# Neural-network predictions for real and hypothetical materials

Formula; Space group; Method; Remark; Predicted band gap [eV]
NaYSc₂PdW₂O₁₂; R3m; ML-HSE06+D3; -; 2.62
Pb₁₅RhTe₁₆; R3m; ML-HSEsol; -; 0.35
In₂CO; Pmma; ML-HSE06; -; 0.00
Sr₂CaPd₃Ge₄; P4̄m2; ML-HSE06; -; 0.00
Mg(IO₃)₂; P2₁; ML-HSE06; -; 5.08
AgGaP₂S₆; P2₁; ML-DD-RSH-CAM with spin-orbit coupling; -; 3.09
BeZn7In8P8S8; P1; ML-HSE06; -; 1.92
Rb₃NdAs₂O₆; P3̄m1; ML-HSE06; 4f levels left out; 4.74
Y₃AgO; Pnma; ML-HSE06; -; 0.00
Dy₉Ti₄GeO₂₂; P4₂mc; ML-HSE06; 4f levels left out; 1.81
CuMgGaSe₃; Cm; ML-HSE06; -; 1.29
C₂₆H₂₈N₄O₁₀; P1̄; ML-HSE06; -; 3.27
Bi₂ScInO₆; R3; ML-HSE06; -; 4.21
Li₆Ba₈Mg₂NF₂₃; I4/mmm; ML-HSE06; -; 3.25
RuV(BO₃)₂; R3̄; ML-HSE06; -; 1.83
RbMg(CO₃)F; P6̄2m; ML-HSE06; -; 6.70